Values estimated by a neural network:

When Cr3WAl2C2 in P3m1, no. 156 is calculated with ML-r²SCAN, the formation energy is -0.1 eV per atom.
When WRuOs in Ama2, no. 40 is calculated with ML-r²SCAN, the bulk modulus is 352 GPa.
When amorphous Si72Ti14Al10Mg4 oxide is calculated with ML-r²SCAN (remark: a learned potential made the glass), the formation energy is -3.0 eV/atom.
We ran ML-r²SCAN on Ga in dilute solid solution in In in P63/mmc, no. 194 and found that its heat of solution from its element is 0.4 eV.
We ran ML-r²SCAN on Eu3Nb2GaSi19Ge2 in Pmma, no. 51 and found that its formation energy is -0.2 eV per atom.
We ran ML-r2SCAN+rVV10 on In2TeS2 in Cc and found that its shear modulus is 14 GPa.
When a Bi2O3(1 1 0) slab in P-4, no. 81 (from the bulk band edges) is calculated with ML-r²SCAN, the ionization energy is 5.3 eV.
We ran ML-r²SCAN on Zr9C8Sb2 in P-6m2, no. 187 and found that its formation energy is -0.9 eV per atom.
We ran ML-r²SCAN on RbCo4Al2As2 in Imma, no. 74 and found that its bulk modulus is 52 GPa.
When ScNi2Ga on GaAs(001) is calculated with ML-r2SCAN with HSE06 band edges (remark: this method failed a lab check), the electron barrier is 0.3 eV.
When a Mg2Nb2Ni3PtO11(1 0 -2) slab in C2/c, no. 15 is calculated with an ML model of the study of adsorption in HSE06+D4 (starting from r2SCAN+rVV10's structures), the adsorption energy of C by HSE06+D4 is 3.5 eV.
When a LaSiMoPtRh8(10-10) slab in P-6, no. 174 is calculated with ML-r²SCAN, the surface energy is 2.0 J/m².
When N-site Si in Li3CN2 in P21/c, no. 14 is calculated with ML-r2SCAN with HSE06 band edges (remark: further charges may be stable), the transition level above valence band (0/-1) is 2.1 eV.
We ran ML-r2SCAN+rVV10 on a NbN(100) contact to ML Bi2Se3 and found that its unrelaxed work of separation is 1.6 J/m².
We ran ML-r2SCAN+U on a Nd2Co(WO4)2(TeO3)2(0 0 1) slab in P-1, no. 2 (from the bulk band edges) (remark: 4f levels left out) and found that its ionization energy is 6.4 eV.
We ran ML-r²SCAN on CaMnHf2Se6 in R3 and found that its shear modulus is 26 GPa.
We ran ML-r²SCAN on MnCo7Al6 in R-3, no. 148 and found that its plasma energy in r2SCAN is 3.1 eV.
We ran ML-r2SCAN+U and HSE06 on ZrNi6WSe6O28 in P-3, no. 147 and found that its electronic permittivity is 3.5.
When NaF(001) covered by Zn(0001) is calculated with ML-r2SCAN+rVV10 (remark: this method failed a lab check), the work of separation is 0.3 J/m².
When Fe5Si3 on InGaP2(001) is calculated with ML-r2SCAN with HSE06 band edges (remark: this method failed a lab check), the electron barrier is 0.8 eV.
When an a-Zr0.8Ba0.2O1.8 gate dielectric on 4H-SiC is calculated with ML-r2SCAN with hybrid band edges (remark: a learned potential made the glass; this method failed a lab check), the electron barrier is 0.4 eV.
We ran ML-r2SCAN+U on FeF3 in P21/m, no. 11 (remark: without LO-TO splitting) and found that its highest zone-center phonon is 640 cm⁻¹.
We ran ML-r2SCAN+rVV10 on amorphous (HfO2)0.677(ZrO2)0.281(Ta2O5)0.042 (remark: a learned potential made the glass) and found that its density is 8.3 g/cm³.